Estimates, from a fitted model

ML-estimated band gap [electronvolts]
C2/c BiS4V | 0.80
K0.5Rb2.5P2InO8 | 5.14
Mg2Ge0.16Si0.84 | 0.78
Li0.05Ni0.95O | 3.90
SrAs3 | 0.73
Ag11V4NaO16 | 2.10
Sb0.7As0.3TeI | 1.16
SrAg2O2 | 2.78
Cd3STe2 | 1.51
Mn3Dy2P4O12.8S3.2 | 3.87
Ibam GeS1.9Se0.1 | 3.01
Li4.6Al0.4TeO6 | 4.83
Cu2O0.97N0.03 | 2.27
Ni0.7968Cu0.0332Ge0.93Bi1.99S5 | 1.02
Sb2Te2.76S0.24 | 0.37
RbLaSiS4 | 3.91